Estimated by a model fitted to DFT

{"compound": "tetragonal TiSb2(112) on top of tetragonal W5Si3(101)", "method": "ML-predicted r2SCAN+rVV10", "work of separation per unit area [J/m^2]": 2.54}